Machine-learning estimates, not calculations

{"compound": "cubic SrF₂ (110) on top of cubic NaBr (110)", "method": "ML-r2SCAN+rVV10", "separation work [J/m^2]": 0.64}